compound, symmetry, theory, shear modulus [GPa]
monoclinic Zn17RhMn18C36, No. 12, ML-r²SCAN, 85
trigonal Na4Pt3O3(TeO3)2, No. 157, ML-r2SCAN+rVV10, 29
hexagonal Zr4InC3, No. 194, ML-r²SCAN, 119
tetragonal Zr4PaCoNi18, No. 114, ML-r²SCAN, 83